Surrogate-model predictions

Q: What does ML-r²SCAN+rVV10 give for WC(10-10) grown on K<sub>3</sub>AuO(110) (remark: this method failed a lab check: work of separation)?
A: The interface separation energy is 0.75 J m-2.

Q: What does ML-r²SCAN+rVV10 give for LaRu<sub>2</sub>(100) grown on Al(111)?
A: The interface separation energy is 3.62 J m-2.

Q: What does ML-r²SCAN+rVV10 give for HfC(100) grown on Bi(0001)?
A: The interface separation energy is 0.66 J m-2.

Task: estimate the ML-r²SCAN+rVV10 result for TaC(100) grown on Na<sub>2</sub>S(111) (remark: this method failed a lab check: work of separation).
Answer: interface separation energy 0.43 J m-2

Q: What does ML-r²SCAN+rVV10 give for Fe(110) grown on LiPb(11-20)?
A: The interface separation energy is 2.09 J m-2.

Q: What does ML-r²SCAN+rVV10 give for P63/mmc Cd(0001) on Im-3m Nb(110)?
A: The interface separation energy is 2.55 J m-2.

Q: What does ML-r²SCAN+rVV10 give for YB<sub>4</sub>(110) grown on CuGaS<sub>2</sub>(110) (remark: this method failed a lab check: work of separation)?
A: The interface separation energy is 1.7 J m-2.

Q: What does ML-r²SCAN+rVV10 give for F-43m NiMnSb(111) on Im-3m Li(110)?
A: The interface separation energy is 1.92 J m-2.

Task: estimate the ML-r²SCAN+rVV10 result for Ti<sub>2</sub>O(01-11) grown on CuBS<sub>2</sub>(110) (remark: this method failed a lab check: work of separation).
Answer: interface separation energy 2.1 J m-2

Task: estimate the ML-r²SCAN+rVV10 result for Na(100) grown on Ga(111).
Answer: interface separation energy 1.18 J m-2

Q: What does ML-r²SCAN+rVV10 give for Ir(001)/MnP-structured NiSi(011) (remark: this method has passed no lab check, and failed one on pairs that react)?
A: The work of interfacial separation per unit area is 4.81 J m-2.

Task: estimate the ML-r²SCAN+rVV10 result for Be(0001)/O-terminated delafossite-structured PtCoO<sub>2</sub>(0001) (remark: this method has passed no lab check, and failed one on pairs that react).
Answer: work of interfacial separation per unit area 3.94 J m-2

Q: What does ML-r²SCAN+rVV10 give for Zr(10-11) grown on hexagonal MoTe<sub>2</sub>(0001) (remark: this method failed a lab check: work of separation)?
A: The interface separation energy is 1.75 J m-2.

Task: estimate the ML-r²SCAN+rVV10 result for PbSb<sub>2</sub>O<sub>6</sub>(11-20) grown on PbO(100).
Answer: interface separation energy 0.46 J m-2

Q: What does ML-r²SCAN+rVV10 give for Pt<sub>2</sub>Si(101) grown on V<sub>3</sub>Sb(100)?
A: The interface separation energy is 3.4 J m-2.

Q: What does ML-r²SCAN+rVV10 give for PtSi(100) grown on SiC(111)B (F-43m) (remark: this method failed a lab check: work of separation)?
A: The interface separation energy is 3.45 J m-2.

Q: What does ML-r²SCAN+rVV10 give for Al(111)/orthorhombic perovskite-structured LaScO<sub>3</sub>(001) (remark: this method failed a lab check: a work of adhesion's change between two substrates)?
A: The work of interfacial separation per unit area is 1.28 J m-2.

Q: What does ML-r²SCAN+rVV10 give for TbMg(100) grown on CoSn<sub>2</sub>(100)?
A: The interface separation energy is 2.59 J m-2.

Q: What does ML-r²SCAN+rVV10 give for Fm-3m Ni(110) on Im-3m Nb(110)?
A: The interface separation energy is 4.57 J m-2.

Q: What does ML-r²SCAN+rVV10 give for Ni<sub>2</sub>In<sub>3</sub>(10-10) grown on Nb<sub>2</sub>GaC(0001)?
A: The interface separation energy is 3.81 J m-2.

Task: estimate the ML-r²SCAN+rVV10 result for HoTe(100) grown on V<sub>3</sub>B<sub>4</sub>(001).
Answer: interface separation energy 2.41 J m-2

Q: What does ML-r²SCAN+rVV10 give for Fm-3m TbAs(100) on Fm-3m Pt(111)?
A: The interface separation energy is 2.89 J m-2.

Q: What does ML-r²SCAN+rVV10 give for Pb(001)/C49-structured ZrSi<sub>2</sub>(001) (remark: this method has passed no lab check, and failed one on pairs that react)?
A: The work of interfacial separation per unit area is 1.17 J m-2.

Q: What does ML-r²SCAN+rVV10 give for Rh(111) on AlF3(11−20) (rhombohedral trifluoride structure) (remark: this method failed a lab check: a work of adhesion's change between two substrates)?
A: The work of interfacial separation per unit area is 0.3 J m-2.